| crystal | symmetry | system | theory | remark | result |
|---|---|---|---|---|---|
| Bi(0001) on top of La2SiO5(−101) (X1 oxyorthosilicate structure) | - | - | ML-r2SCAN+rVV10 with HSE06 band edges | - | barrier height ΦBn 3.26 eV |
| Ti in Co at 550 K | - | - | ML-r²SCAN | - | GB segregation free energy -0.37 eV |
| Pnma BaH2(100) on P63/mmc InGaO3(0001) | - | - | ML-r2SCAN+rVV10 with HSE06 band edges | - | barrier height for holes going from BaH2 to InGaO3 1.82 eV |
| hexagonal ZnGa7BMo4C2 | P-6m2 | - | ML-r²SCAN | - | Drude plasma frequency calculated with r2SCAN 3.78 eV |
| LaPt5 on an InGaAs2(001) substrate | - | - | ML-r²SCAN | - | interface energy per unit area 0.36 J/m² |
| monoclinic Sr5Tl9As5S11 (1 1 1) | Cc | from the bulk band edges | ML-HSE06 | - | ionization potential 4.59 eV |
| tetragonal Pt2Se | P4/nmm | - | ML-r2SCAN+rVV10 | - | heat of formation -0.09 eV per atom |
| MgZn2BeTe4 | I-42m | - | ML-HSE06 | - | estimated E_gap 2.78 eV |
| cubic ordered Cd0.875Zn0.125Te | F-43m | single Cd ↔ Zn site swap, charge: 0 | ML-r2SCAN+rVV10 | - | close anti-site pair energy -0.10 eV |
| monoclinic NaVP2Se6 | C2 | - | ML-r2SCAN+rVV10, without spin-orbit coupling, averaged at 300 K, over all directions | - | ⟨mh*⟩ 2.32 m₀ |
| Na2Zn3Ge2O8 | P21 | O vacancy, in the growth that favours it most | ML-r2SCAN with HSE06 band edges | further charges may be stable | formation energy with the Fermi level at midgap 0.55 eV |
| SiGe3 with a Sn0.9Hf0.1O1.22N0.52 overlayer | - | - | ML-r2SCAN with hybrid band edges | a learned potential made the glass; this method failed a lab check | barrier height for electrons going from SiGe3 to Sn0.9Hf0.1O1.22N0.52 -0.24 eV |
| triclinic Mg6CdSnO9 (0 1 0) | P1 | - | ML-r²SCAN | - | ionization potential 5.35 eV |
| CaSnO3–CaHfO3 heterointerface, strained to PbHfO3 (001) | - | - | an ML model of a dielectric-dependent hybrid with spin–orbit coupling | this method failed a lab check | barrier height for holes going from CaSnO3 to CaHfO3 -0.25 eV |
| orthorhombic BaYAgSe3 | Cmcm | potassium-on-barium substitution | ML-HSE06 | further charges may be stable | transition level ε(0/-1) measured from the VBM 0.02 eV |
| Y3Si5 on an AlN(000-1) substrate | - | - | ML-r²SCAN | - | interface energy per unit area 1.40 J/m² |